A fitted model's guesses for materials that may not exist (not first-principles results).

Task: estimate the ML-r²SCAN+D3 result for glassy Ge40As10Se50 (remark: a learned potential made the glass).
Answer: estimated band gap Eg excluding band-tail states 1.5 eV

Q: What does ML-DFT (r2SCAN) give for a dilute Sc solute in Ti [No. 194]?
A: The solution energy relative to the elemental solute is 0.4 eV.